Surrogate-model predictions

4H-SiC (P63mc), C on Si's site next to Ti on Si's site | ML-estimated HSE06 (remark: shallow levels aren't counted) | acceptor level (-/0) above E_v: 2.83 eV
anatase titania (I41/amd, no. 141), scandium–zirconium defect pair (ScTi–ZrTi) | surrogate HSE06 (remark: shallow levels aren't counted) | acceptor level (-/0) above E_v: 0.84 eV
monoclinic zirconium oxide, arsenic–lithium defect pair (As(O)–Li(i)) | surrogate HSE06 (remark: shallow levels aren't counted) | transition level (4+/6+) above E_v: 1.7 eV
c-elemental silicon, vacancy–nickel defect pair (V(Si)–Ni(i)) | ML-HSE06 (remark: shallow levels aren't counted) | acceptor level (-/0) above E_v: 0.57 eV
wurtzite GaN (P63mc), In on Ga's site next to a vacancy of N | surrogate HSE06 (remark: shallow levels aren't counted) | acceptor level (-/0) above E_v: 3.19 eV
h-BN (P63/mmc), Zr on B's site next to interstitial F | ML-HSE06 (remark: shallow levels aren't counted) | transition level (0/2+) above E_v: 0.19 eV
fluorite CeO2, As on Ce's site next to Ge on Ce's site | ML-estimated HSE06 (remark: shallow levels aren't counted) | transition level (-/+) above E_v: 2.64 eV
zincblende gallium(III) arsenide, fluorine–iron defect pair (F(As)–Fe(i)) | ML-HSE06 (remark: shallow levels aren't counted) | double acceptor level (2-/-) above E_v: 1.26 eV
polar orthorhombic hafnium dioxide (Pca21, no. 29), tellurium–fluorine defect pair (Te(O)–F(i)) | ML-estimated HSE06 (remark: shallow levels aren't counted) | transition level (3-/-) above E_v: 5.71 eV
β-Si3N4 (P63/m), Cd on Si's site next to interstitial Be | estimated HSE06 (remark: shallow levels aren't counted) | transition level (2-/0) above E_v: 4.74 eV
diamond-cubic germanium (Fd-3m, no. 227), oxygen–antimony defect pair (OGe–SbGe) | ML-HSE06 (remark: shallow levels aren't counted) | transition level (-/+) above E_v: 0.51 eV
hafnium orthosilicate (I41/amd, no. 141), tantalum–vacancy defect pair (TaHf–VO) | ML-predicted HSE06 (remark: shallow levels aren't counted) | triple acceptor level (3-/2-) above E_v: 6.34 eV
diamond (carbon), bismuth–lithium defect pair (Bi(C)–Li(i)) | surrogate HSE06 (remark: shallow levels aren't counted) | acceptor level (-/0) above E_v: 4.94 eV
β-Ga2O3 (C2/m), C on O's site next to La on Ga's site | surrogate HSE06 (remark: shallow levels aren't counted) | donor level (0/+) above E_v: 2.87 eV
2H-aluminium nitride, carbon–manganese defect pair (C(N)–Mn(i)) | surrogate HSE06 (remark: shallow levels aren't counted) | donor level (0/+) above E_v: 2.9 eV
CuAu-type InGaAs2, niobium–vacancy defect pair (NbGa–VIn), an ordered alloy | ML-predicted HSE06 (remark: shallow levels aren't counted) | acceptor level (-/0) above E_v: 0.59 eV
alpha-quartz SiO2 (P3221), interstitial Cu next to interstitial O | surrogate HSE06 (remark: shallow levels aren't counted) | donor level (0/+) above E_v: 2.85 eV
hafnium zirconate (Pc, no. 7), cadmium–titanium defect pair (CdHf–TiHf), an ordered alloy | surrogate HSE06 (remark: shallow levels aren't counted) | transition level (4-/3-) above E_v: 5.41 eV
fluorite calcium difluoride, carbon–lanthanum defect pair (CF–LaCa) | surrogate HSE06 (remark: shallow levels aren't counted) | transition level (4+/6+) above E_v: 3.02 eV
zinc-blende InP (F-43m), S on P's site next to interstitial Cr | ML-predicted HSE06 (remark: shallow levels aren't counted) | triple donor level (2+/3+) above E_v: 0 eV
zincblende gallium(III) phosphide, carbon–hydrogen defect pair (C(Ga)–H(i)) | ML-estimated HSE06 (remark: shallow levels aren't counted) | acceptor level (-/0) above E_v: 2.17 eV
zincblende SiGe, complex of a boron-on-germanium substitution and a vanadium-on-germanium substitution, an ordered alloy | surrogate HSE06 (remark: shallow levels aren't counted) | transition level (2-/0) above E_v: 0.78 eV
zincblende boron monoarsenide, phosphorus–boron defect pair (P(As)–B(i)) | ML-HSE06 (remark: shallow levels aren't counted) | acceptor level (-/0) above E_v: 1.14 eV
cubic Y2O3 (Ia-3), vacancy of Y next to interstitial Cu | ML-predicted HSE06 (remark: shallow levels aren't counted) | acceptor level (-/0) above E_v: 1.65 eV
rhombohedral perovskite lanthanum aluminum oxide, phosphorus–potassium defect pair (P(La)–K(i)) | surrogate HSE06 (remark: shallow levels aren't counted) | double acceptor level (2-/-) above E_v: 4.66 eV
wurtzite beryllia (P63mc, no. 186), zirconium–oxygen defect pair (Zr(Be)–O(i)) | surrogate HSE06 (remark: shallow levels aren't counted) | transition level (4-/3-) above E_v: 9.15 eV
hexagonal lanthanum(III) oxide (P-3m1, no. 164), boron–vacancy defect pair (BLa–VLa) | ML-predicted HSE06 (remark: shallow levels aren't counted) | transition level (5-/3-) above E_v: 4.96 eV
B4 zinc(II) oxide, carbon–zinc defect pair (C(i)–Zn(i)) | ML-HSE06 (remark: shallow levels aren't counted) | triple donor level (2+/3+) above E_v: 0.39 eV
theta-aluminium oxide, silver–fluorine defect pair (AgAl–FO) | estimated HSE06 (remark: shallow levels aren't counted) | donor level (0/+) above E_v: 0.7 eV
zincblende zinc(II) sulfide, chlorine–silicon defect pair (ClS–SiZn) | estimated HSE06 (remark: shallow levels aren't counted) | transition level (+/3+) above E_v: 1.52 eV
rutile germanium oxide, silicon–zinc defect pair (SiO–ZnGe) | surrogate HSE06 (remark: shallow levels aren't counted) | transition level (4+/6+) above E_v: 0.1 eV
zinc-blende CdTe (F-43m), As on Cd's site next to F on Te's site | estimated HSE06 (remark: shallow levels aren't counted) | transition level (0/2+) above E_v: 0.8 eV